bilayer V2CS2
functional: ML-r2SCAN+rVV10
remark: this method failed a lab check
work of separation: 0.401 J m⁻²

Mg$_3$Ir$_4$O$_{10}$(OH)$_2$ homobilayer
functional: ML-r2SCAN+rVV10
remark: this method failed a lab check
work of separation: 0.562 J m⁻²

ThTeS homobilayer
functional: ML-r2SCAN+rVV10
remark: this method failed a lab check
work of separation: 0.308 J m⁻²

Nb$_2$SiS$_4$ homobilayer
functional: ML-r2SCAN+rVV10
remark: this method failed a lab check
work of separation: 0.334 J m⁻²

LaOI homobilayer
functional: ML-r2SCAN+rVV10
remark: this method failed a lab check
work of separation: 0.257 J m⁻²

bilayer CoPtS4
functional: ML-r2SCAN+rVV10
remark: this method failed a lab check
work of separation: 0.683 J m⁻²

Zr$_2$GeAsTe$_2$ homobilayer
functional: ML-r2SCAN+rVV10
remark: this method failed a lab check
work of separation: 0.412 J m⁻²

HfTiTe$_4$ homobilayer
functional: ML-r2SCAN+rVV10
remark: this method failed a lab check
work of separation: 0.338 J m⁻²